Predictions of a model fitted to DFT (not first-principles results).

| Compound | Symmetry | System | Theory | Remark | Result |
|---|---|---|---|---|---|
| Co(0001) coating on rutile-type SnO2(100) | - | - | ML-r²SCAN+rVV10 with HSE06 band edges | - | Schottky barrier Φ_n -0.24 eV |
| SrCuScTe2Se | Cmcm | - | ML-r2SCAN meta-GGA | - | electronic contribution to the dielectric constant from r2SCAN 9.3 |
| MnS(100) [Fm-3m] covered by SiS2(110) [Ibam] | - | - | ML-r²SCAN+rVV10 with HSE06 band edges | - | E_v(film) - E_v(substrate) -2.25 eV |
| LaAuGa2 | Cmcm | - | ML-r2SCAN meta-GGA | - | formation energy per atom -0.75 eV per atom |
| CaY5Zn9Rh2 | #221 | (221)-oriented surface | ML-r2SCAN meta-GGA | - | r²SCAN adsorption energy of H -0.84 eV |
| NaCa4Ga4SiS10 | #8 | - | ML-r²SCAN+rVV10 | - | mean linear CTE at 300 K 13.1 ×10⁻⁶ K⁻¹ |
| amorphous HfO2-ZrO2-SiO2-La2O3 (33.7 mol% ZrO2, 21.4 mol% SiO2 and 2 mol% La2O3, balance HfO2) | - | - | ML-r²SCAN+rVV10 | a learned potential made the glass | mass density ρ_m 6.50 g/cm^3 |
| Li2Mn6C2N3 | #216 | - | ML-r2SCAN meta-GGA | - | mean linear CTE at 300 K 11.5 ×10⁻⁶ K⁻¹ |